Estimates for ideal, clean interfaces

Formula; Theory; Remark; Ideal work of separation [J/m²]
P2/c InNbO4(110) on P-4m2 InGaAs2(100) [zincblende (110)]; ML-estimated r²SCAN+rVV10; -; 0.67
rhombohedral Ba3As2O8 (0001)/cubic NaBr (100) interface; ML-estimated r²SCAN+rVV10; -; 0.31
cubic Ag (100)/rhombohedral IrF3 (10-14) interface; ML-estimated r²SCAN+rVV10; this method failed a lab check: work of separation; 2.18
Pm-3m HoHg(110) on Pm-3m K3AuO(110); ML-estimated r²SCAN+rVV10; this method failed a lab check: work of separation; 1.05
tetragonal Nb3Si2 (110)/orthorhombic W2C (010) interface; ML-estimated r²SCAN+rVV10; -; 5.12
tetragonal NbAs (001)/tetragonal TiAl3 (101) interface; ML-estimated r²SCAN+rVV10; -; 4.31
cubic VTc (111)/orthorhombic AlO2H (100) interface; ML-estimated r²SCAN+rVV10; this method failed a lab check: work of separation; 0.82
P63/mmc Tm(0001) on Cmcm Fe3Al2Si4(001); ML-estimated r²SCAN+rVV10; -; 3.87
zinc blende-structured SiC (110) with an Ir (001) overlayer; ML-estimated r²SCAN+rVV10; this method failed its lab check; 4.43
tetragonal In (001)/cubic Xe (100) interface; ML-estimated r²SCAN+rVV10; this method failed a lab check: work of separation; 0.16
hexagonal AlB2 (0001)/hexagonal LiO (11-20) interface; ML-estimated r²SCAN+rVV10; this method failed a lab check: work of separation; 5.29
Fm-3m Ir(100) on P4/mbm YB4(100); ML-estimated r²SCAN+rVV10; -; 3.85